ML estimates for known or invented materials (not calculations)

Formula, Method, Remark, Electron barrier height [eV]
SrGe on F-terminated diamond(001), ML-r2SCAN with HSE06 band edges, this method failed a lab check, 0.36
Ti₃Ir on a F-terminated diamond (110) substrate, ML-r2SCAN with HSE06 band edges, this method failed a lab check, 0.88
V3Pd on 6H-SiC(0001), ML-r2SCAN with HSE06 band edges, this method failed a lab check, 0.73
YNi₃ on a CdSe (10-10) substrate, ML-r2SCAN with HSE06 band edges, this method failed a lab check, -0.39
NiGa on AlP(001), ML-r2SCAN with HSE06 band edges, this method failed a lab check, 0.77
Ni₂In₃ on a GaAs (110) substrate, ML-r2SCAN with HSE06 band edges, this method failed a lab check, 0.72
Lu₃Si₅ on a 3C-SiC (110) substrate, ML-r2SCAN with HSE06 band edges, this method failed a lab check, 0.54
IrSn₂ on a GaAs (100) substrate, ML-r2SCAN with HSE06 band edges, this method failed a lab check, 0.76
"Fe3Si on Si(001), with segregated In", ML-r2SCAN with HSE06 band edges, this method failed a lab check, 0.50
ErAs on an AlGaN₂ (000-1) substrate, ML-r2SCAN with HSE06 band edges, this method failed a lab check; 4f levels left out, 2.01
RhGe on 3C-SiC(001), ML-r2SCAN with HSE06 band edges, this method failed a lab check, 0.70
ScNi₂Ga on a Ga₂AsSb (110) substrate, ML-r2SCAN with HSE06 band edges, this method failed a lab check, -0.11
Er₅Si₃ on a ZnTe (110) substrate, ML-r2SCAN with HSE06 band edges, this method failed a lab check; 4f levels left out, 0.69
ScGa₃ on a GaN (000-1) substrate, ML-r2SCAN with HSE06 band edges, this method failed a lab check, 0.75
AuZn on a ZnTe (001) substrate, ML-r2SCAN with HSE06 band edges, this method failed a lab check, 1.19
Fe2As on SiGe(110), ML-r2SCAN with HSE06 band edges, this method failed a lab check, 0.63
Pt₃Sn on a Si (110) substrate, ML-r2SCAN with HSE06 band edges, this method failed a lab check, 0.66
"NbO on a Si (110) substrate, with interfacial Pt", ML-r2SCAN with HSE06 band edges, this method failed a lab check, 0.52
TiB₂ on an InAs (100) substrate, ML-r2SCAN with HSE06 band edges, this method failed a lab check, -0.40
TiRe on InP(001), ML-r2SCAN with HSE06 band edges, this method failed a lab check, 0.30
Re on β-Ga2O3(001), ML-r2SCAN with HSE06 band edges, this method failed a lab check, 0.59
PdSb on a Si (111) substrate, ML-r2SCAN with HSE06 band edges, this method failed a lab check, 0.62
HfC on an AlN (0001) substrate, ML-r2SCAN with HSE06 band edges, this method failed a lab check, 3.22
CuTe on CdS(0001), ML-r2SCAN with HSE06 band edges, this method failed a lab check, 0.37